Machine-learning estimates, not calculations

We ran ML-r²SCAN+rVV10 on a film of NaTl-type LiGa(111) on cubic BaS(100) (remark: this method failed a lab check: work of separation) and found that its ideal work of separation is 0.63 J m-2.
We ran ML-r²SCAN+rVV10 on a film of fcc Rh(100) on scheelite CaWO4(001) (remark: this method failed a lab check: work of separation) and found that its ideal work of separation is 1.08 J m-2.
When a film of monoclinic Ni5Ge3(110) on orthorhombic InGaN2(010) [wurtzite (10-10)] is calculated with ML-r²SCAN+rVV10 (remark: this method failed a lab check: work of separation), the ideal work of separation is 2.74 J m-2.
When a film of orthorhombic Pt2Ge3(100) on monoclinic TaSe3(10-1) is calculated with ML-r²SCAN+rVV10, the ideal work of separation is 1.06 J m-2.
We ran ML-r²SCAN+rVV10 on a film of cubic LuPd(111) on C40 TaGe2(10-11) and found that its ideal work of separation is 3.01 J m-2.
We ran ML-r²SCAN+rVV10 on a film of tetragonal MnO2(100) on cubic CsF(110) and found that its ideal work of separation is 0.77 J m-2.
When C2/m TaTe2(20-1) on I4/mcm Ta5Ge3(110) is calculated with ML-r²SCAN+rVV10, the ideal work of separation is 1.71 J m-2.
When I4/mmm Pt2Si(100) on Fm-3m Au(111) is calculated with ML-r²SCAN+rVV10, the ideal work of separation is 2.53 J m-2.